{"formula": "rhombohedral Ac2Te3", "sg": "R-3c, #167", "case": "antimony substituting for tellurium (Sb_Te)", "xc": "ML-DD-RSH-CAM", "remark": "further charges may be stable", "charge-state transition level (0/+1) referenced to the VBM [eV]": 0.78}
{"formula": "monoclinic SnTbO3Cl", "sg": "C2/m, #12", "case": "missing tin atom (V_Sn)", "xc": "ML-r2SCAN with HSE06 band edges", "remark": "further charges may be stable; 4f levels left out", "charge-state transition level (0/+1) referenced to the VBM [eV]": 1.65}
{"formula": "trigonal Al2CdC2", "sg": "P-3m1, #164", "case": "interstitial carbon (C_i)", "xc": "ML-r2SCAN with HSE06 band edges", "remark": "further charges may be stable", "charge-state transition level (0/+1) referenced to the VBM [eV]": 0.96}
{"formula": "MgSiN2", "sg": "Pna21", "case": "interstitial N", "xc": "ML-hybrid DFT (HSE06)", "remark": "further charges may be stable", "charge-state transition level (0/+1) referenced to the VBM [eV]": 1.54}
{"formula": "InAl2N3", "sg": "Cm", "case": "N on Al's site", "xc": "ML-hybrid DFT (HSE06)", "remark": "further charges may be stable", "charge-state transition level (0/+1) referenced to the VBM [eV]": 1.79}
{"formula": "orthorhombic Hf2Ba3S7", "sg": "Cmmm, #65", "case": "interstitial hafnium (Hf_i)", "xc": "ML-r2SCAN+rVV10 with HSE06 band edges", "remark": "further charges may be stable", "charge-state transition level (0/+1) referenced to the VBM [eV]": 1.63}
{"formula": "rhombohedral Nb4SnCa6O18", "sg": "R-3m, #166", "case": "antisite niobium on the tin sublattice (Nb_Sn)", "xc": "ML-DD-RSH-CAM", "remark": "further charges may be stable", "charge-state transition level (0/+1) referenced to the VBM [eV]": 4.66}
{"formula": "orthorhombic SnCa2S4", "sg": "Cmmm, #65", "case": "lanthanum substituting for calcium (La_Ca)", "xc": "ML-hybrid DFT (HSE06)", "remark": "further charges may be stable", "charge-state transition level (0/+1) referenced to the VBM [eV]": 2.10}
{"formula": "cubic BiCoLa2O6", "sg": "Fm-3m, #225", "case": "yttrium substituting for bismuth (Y_Bi)", "xc": "ML-hybrid DFT (HSE06)", "remark": "further charges may be stable", "charge-state transition level (0/+1) referenced to the VBM [eV]": 0.19}
{"formula": "monoclinic ScKH2As2O8", "sg": "C2/c, #15", "case": "interstitial arsenic (As_i)", "xc": "ML-hybrid DFT (HSE06)", "remark": "further charges may be stable", "charge-state transition level (0/+1) referenced to the VBM [eV]": 4.30}
{"formula": "tetragonal Ag2SiP2", "sg": "I-42d, #122", "case": "strontium substituting for silver (Sr_Ag)", "xc": "ML-DD-RSH-CAM", "remark": "further charges may be stable", "charge-state transition level (0/+1) referenced to the VBM [eV]": 0.75}
{"formula": "cubic ordered Ga0.75Al0.25As", "sg": "P-43m, #215", "case": "antisite arsenic on the gallium sublattice (As_Ga)", "xc": "ML-hybrid DFT (HSE06)", "remark": "further charges may be stable", "charge-state transition level (0/+1) referenced to the VBM [eV]": 0.93}
{"formula": "tetragonal ZnSiP2", "sg": "I-42d, #122", "case": "antisite zinc on the phosphorus sublattice (Zn_P)", "xc": "ML-DD-RSH-CAM", "remark": "further charges may be stable", "charge-state transition level (0/+1) referenced to the VBM [eV]": 1.14}
{"formula": "BeCdSn2As4", "sg": "I-4", "case": "Sn on Be's site", "xc": "ML-r2SCAN+rVV10 with HSE06 band edges", "remark": "further charges may be stable", "charge-state transition level (0/+1) referenced to the VBM [eV]": 0.84}
{"formula": "monoclinic AlAgGe2O6", "sg": "C2/c, #15", "case": "silicon substituting for aluminum (Si_Al)", "xc": "ML-r2SCAN with HSE06 band edges", "remark": "further charges may be stable", "charge-state transition level (0/+1) referenced to the VBM [eV]": 3.12}
{"formula": "monoclinic BaSb2Se4", "sg": "Cc, #9", "case": "interstitial antimony (Sb_i)", "xc": "ML-hybrid DFT (HSE06)", "remark": "further charges may be stable", "charge-state transition level (0/+1) referenced to the VBM [eV]": 1.18}